Estimated by a model fitted to DFT

- wurtzite BeO in P63mc, S on O's site next to Zr on Be's site: ML-HSE binding energy (EF at the CBM, > 0 is attractive) 1.05 eV
- germanium (Ge), F–Sn defect pair (F(i)–Sn(Ge)): ML-predicted HSE binding energy (EF at the VBM, > 0 is attractive) -0.02 eV
- silicon (Si), N–Au defect pair (N(i)–Au(Si)): ML-predicted HSE binding energy (Au(Si)^0 + N(i)^+1 -> (Au(Si)-N(i))^+1, > 0 is attractive) 1.1 eV
- ordered Hf0.5Zr0.5O2 in Pc, no. 7, S–Fe defect pair (S(O)–Fe(Zr)), alloy in an ordered configuration: ML-predicted HSE binding energy (Fe(Zr)^-1 + S(O)^0 -> (Fe(Zr)-S(O))^-1, > 0 is attractive) 0.78 eV
- monoclinic zirconium dioxide, Li–F defect pair (Li(i)–F(O)): estimated HSE binding energy (F(O)^+1 + Li(i)^0 -> (F(O)-Li(i))^+1, > 0 is attractive) 0.11 eV
- ceria (cerium dioxide) in Fm-3m, no. 225, W–C defect pair (W(Ce)–C(Ce)): ML-estimated HSE binding energy (C(Ce)^-2 + W(Ce)^-1 -> (C(Ce)-W(Ce))^-3, > 0 is attractive) 1.21 eV
- α-quartz silica in P3221, no. 154, Cd–As defect pair (Cd(Si)–As(Si)): surrogate HSE binding energy (As(Si)^+1 + Cd(Si)^-2 -> (As(Si)-Cd(Si))^-1, > 0 is attractive) 2.41 eV
- silicon carbide (SiC) in F-43m, no. 216, Sn interstitial migration, 3C, q = +1: ML-predicted r²SCAN migration barrier 2.88 eV